Estimates, from a fitted model

Columns: ML-estimated E_g [eV]; ML-estimated volume per atom [Å³ per atom]; ML-estimated enthalpy of formation from the elements [eV/atom]
La(TlS₂)₃ | 1.6, 26, -0.8
K₂CaIn₂S₆ | 2.9, 27, -1.3
Cu₁.₈₅Zn₀.₆₆Cd₀.₃₅₂Mg₀.₀₈₈SnS₄.₁ | 1.4, 21, -0.59
KRb₂S₄V | 2.3, 30, -1.3
Rb2SrCdGeSe5 | 2.4, 30, -1.2
KAg₃V₂CdO₈ | 2.4, 14.5, -1.6
CdZn₄STe₄ | 2.0, 27, -0.63
LaCsSiSe4 | 3.0, 31, -1.5
DyAgSe₂ (#166) | 1.8, 25, -1.4
Cu₂ZnSn₀.₆Si₀.₄S₄ | 1.9, 19.2, -0.63
NaLiS | 4.0, 17.9, -1.4
In₀.₉₉Ga₀.₀₇As₀.₉₃P₀.₀₁ | 0.46, 28, -0.28
Ba₂NdNbS₆ | 1.5, 25, -2.0
Cd₂InBiSe₅ | 1.5, 27, -0.55
CaZrO0.5S2.5 | 2.4, 20, -2.3
Ag₁.₇Tl₀.₃S | 1.0, 21, -0.17